Rough figures, taken from calculations and perturbed at random.

The interfacial work of separation that approximate r2SCAN+rVV10 assigns to GaP(110) on ZnTe(110) is about 0.55 J m-2.
Going by approximate r2SCAN+rVV10, the interfacial work of separation for ZrN(100) on ScAlN2(010) [wurtzite (10-10)] (remark: this method failed a lab check: work of separation) should be 1.43 J m-2.
Approximate r2SCAN+rVV10 | a Ta(110) coating on Ta2Si(101) | interfacial work of separation | about 4.57 J m-2
Approximate r2SCAN+rVV10 predicts the interfacial work of separation for Bi2MoO6(110) on MgH2(100) to be about 0.42 J m-2.
Using approximate r2SCAN+rVV10, we find that the interfacial work of separation for Pt3Si(11-1) on Pd5B2(100) is 3.54 J m-2.
We consider Fm-3m NdSb(100) on F-43m CdS(110) (remark: this method failed a lab check: work of separation), for which the approximate r2SCAN+rVV10 interfacial work of separation is about 0.79 J m-2.
Density functional theory with approximate r2SCAN+rVV10 puts the interfacial work of separation for P21/c Ag2SiS3(10-1) on P21/m PbTi3O7(001) at 0.7 J m-2.
Our approximate r2SCAN+rVV10 estimate of the interfacial work of separation for PdAs2(111) on Sr2Ge(001) (remark: this method failed a lab check: work of separation) is about 2.45 J m-2.
According to approximate r2SCAN+rVV10, the interfacial work of separation for InSe(0001) [P63/mmc] on PbO(100) equals about 0.55 J m-2.
